Estimates, from a fitted model

For each compound: ML-estimated Debye temperature θ_D [kelvins]; ML-estimated melting temperature [K]; ML-estimated shear modulus [GPa]
LuSn2 is 231 1300 37.5
La1.75Gd0.25O2Te is 269 2100 36.4
Fe0.82Ni0.18 is 422 1600 68
AgEuGa is 188 1000 22.2
Ni6Co6C is 425 1400 79
Ni2LaB2P is 464 1800 74
Sb4Ir is 258 1300 57
La2MgHfO6 is 442 2500 82
Bi2Gd is 152 1300 22.6
TbMn3 is 297 1500 48.0
CaGeAl is 286 1300 33.1
Dy3Sn13Rh4 is 247 1300 42.2
PtPd3Cu3 is 295 1400 56
CdP6Pt3 is 344 1400 63
ZnAsS [Pbca] is 286 1200 29.9
Pd8In10Ca3 is 249 1300 37.0
Ni2AlMo is 325 1700 65
Zr4Pd0.54Pt1.46O is 214 1900 51
Ni10Co4FeGa4Mn is 383 1300 70
LiLa3S6 [P2/m] is 280 1700 28.8
Pt4MgLu is 251 2100 75
Eu5Co2 is 137 790 10.2
Sr2CuTe0.79W0.21O6 [I4/m] is 395 1700 55
MnPdCe is 185 1200 23.1
TlTi2C is 433 2000 90
SnAg2CuBaSe5 is 182 1100 16.7
MnBPt is 347 1500 78
SeCo7 is 385 1500 66
TiB0.394P1.576 is 577 1700 89
Co3NSc is 453 1600 87
FeTbLiSb2 is 223 1300 30.9
Ta9NdP4 is 324 2500 99